Surrogate-model predictions

surrogate HSE06 predicts that substitutional Ca on the Hf site neighboring substitutional Ca on the Hf site (Ca(Hf)–Ca(Hf)) in polar orthorhombic HfO2 (space group Pca2_1, no. 29) (remark: shallow levels aren't counted) has a (-2/-4) CTL above the VBM of 1.77 eV.